Estimates for ideal, clean interfaces

Formula	Theory	Remark	Ideal work of separation [J m⁻²]
Im-3m Mo(111) on Pnma MoO3(100)	ML-estimated r²SCAN+rVV10	this method failed a lab check: work of separation	2.52
PtGe2 (010) [Pnnm] covered by Tb (10-10) [P63/mmc]	ML-estimated r²SCAN+rVV10	-	3.11
Nb (110) coating on Zr-terminated SrZrO3 (010) (orthorhombic perovskite type)	ML-estimated r²SCAN+rVV10	this method failed a lab check: a work of adhesion's change between two substrates	1.83
CaS (100) [Fm-3m] covered by InN (10-10) [P63mc]	ML-estimated r²SCAN+rVV10	-	0.93
BN (100) [F-43m] covered by FeNi (101) [P4/mmm]	ML-estimated r²SCAN+rVV10	this method failed a lab check: work of separation	3.56
ZrO2 (100) [P42/nmc] covered by ZrB2 (10-11) [P6/mmm]	ML-estimated r²SCAN+rVV10	this method failed a lab check: work of separation	1.79
P4/mmm MnPd(001) on C2/m As2Te3(100)	ML-estimated r²SCAN+rVV10	this method failed a lab check: work of separation	2.57
HoNiSb (110) [F-43m] covered by Sc2S3 (001) [Fddd]	ML-estimated r²SCAN+rVV10	-	1.18
Rh (111) [Fm-3m] covered by Co (0001) [P63/mmc]	ML-estimated r²SCAN+rVV10	-	4.59
Co2B (101) [I4/mcm] covered by FeAl6 (111) [Cmcm]	ML-estimated r²SCAN+rVV10	-	4.09
SrO2 (001) [I4/mmm] covered by SrBi2Ta2O9 (100) [Cmc21]	ML-estimated r²SCAN+rVV10	-	0.64
AgCuS (110) [Cmcm] covered by In (101) [I4/mmm]	ML-estimated r²SCAN+rVV10	this method failed a lab check: work of separation	0.95
AlPO4 (0001) [P3121] covered by Ni3Si (110) [Pm-3m]	ML-estimated r²SCAN+rVV10	this method failed a lab check: work of separation	1.98
R-3m MoB2(10-11) on Im-3m Na(110)	ML-estimated r²SCAN+rVV10	-	1.86
Ca2Sn (100) [Pnma] covered by Nb3S4 (10-10) [P63/m]	ML-estimated r²SCAN+rVV10	this method failed a lab check: work of separation	1.76
NiAs (10-11) [P63/mmc] covered by LiGa (110) [Fd-3m]	ML-estimated r²SCAN+rVV10	-	1.89
WS2 (0001) [P63/mmc] covered by CaSnO3 (0001) [R-3]	ML-estimated r²SCAN+rVV10	-	0.46
Sc (0001) coating on Al-terminated Ti2AlN (0001) (211 MAX type)	ML-estimated r²SCAN+rVV10	this method has passed no lab check, and failed one on pairs that react	3.01
Hf (0001) coating on B-terminated ReB2 (0001) (rhenium diboride type)	ML-estimated r²SCAN+rVV10	this method has passed no lab check, and failed one on pairs that react	5.09
C2/m AlNbO4(001) on P63/mmc MoS2(0001)	ML-estimated r²SCAN+rVV10	-	0.35
SrF2 (111) [Fm-3m] covered by PtGe (101) [Pnma]	ML-estimated r²SCAN+rVV10	this method failed a lab check: work of separation	0.42
P42/mnm Ti2N(110) on F-43m SiC(110)	ML-estimated r²SCAN+rVV10	this method failed a lab check: work of separation	4.14
ZnSb2O6 (100) [P42/mnm] covered by Co2MnGe (100) [Fm-3m]	ML-estimated r²SCAN+rVV10	this method failed a lab check: work of separation	2.87
Sr(001) on ZnO(11−20) (wurtzite structure)	ML-estimated r²SCAN+rVV10	this method failed a lab check: a work of adhesion's change between two substrates	1.45